Rough figures, taken from calculations and perturbed at random

Formula, System, Theory, Donor ionization energy (+1/0) [eV]
h-boron nitride, defect pair of antisite nitrogen on the boron sublattice and a boron vacancy defect, approximate DFT-HSE06, 3.59